Machine-learning estimates, not calculations

Crystal & Space group & Case & Method & Remark & Result \\
\hline
monoclinic zirconium dioxide & - & vanadium in an interstitial position neighboring Zr-site Y & ML-predicted DFT-HSE06 & - & E$_{bind}$ (Fermi level at the host's own trapped hole's level, positive if bound) 0.39 eV \\
zircon-type ZrSiO$_4$ & - & Na-F pair (Na$_\text{i}$–F$_\text{i}$) & surrogate DFT-HSE06 & - & E$_{bind}$ ((F$_\text{i}$–Na$_\text{i}$) (q = 0) formed from F$_\text{i}$ (q = -1) + Na$_\text{i}$ (q = +1), positive if bound) 0.79 eV \\
wurtzite beryllium oxide & - & F-Nb pair (F$_\text{i}$–Nb$_\text{Be}$) & ML-estimated DFT-HSE06 & shallow levels aren't counted & ε(−4/−2) − E$_v$ 9.26 eV \\
monoclinic HfO2 & P21/c & Be on Hf's site next to F on O's site & ML-predicted DFT-HSE06 & shallow levels aren't counted & ε(−1/+1) − E$_v$ 1.13 eV \\
gallium nitride & - & F-As pair (F$_\text{i}$–As$_\text{N}$) & surrogate DFT-HSE06 & - & E$_{bind}$ ((As$_\text{N}$–F$_\text{i}$) (q = +1) formed from As$_\text{N}$ (q = 0) + F$_\text{i}$ (q = +1), positive if bound) 1.21 eV \\
aluminum nitride & - & Mn-Ca pair (MnAl–CaAl) & ML-DFT-HSE06 & - & E$_{bind}$ (neutral defects, positive if bound) 1.13 eV \\
beta-Ga2O3 & C2/m & I on O's site next to Mg on Ga's site & estimated DFT-HSE06 & shallow levels aren't counted & ε(0/+1) − E$_v$ 1.13 eV \\
diamond-cubic Ge & Fd-3m & Sr on Ge's site next to a vacancy of Ge & ML-DFT-HSE06 & - & E$_{bind}$ ((Sr$_\text{Ge}$–V$_\text{Ge}$) (q = -1) formed from Sr$_\text{Ge}$ (q = 0) + V$_\text{Ge}$ (q = -1), positive if bound) 3.21 eV \\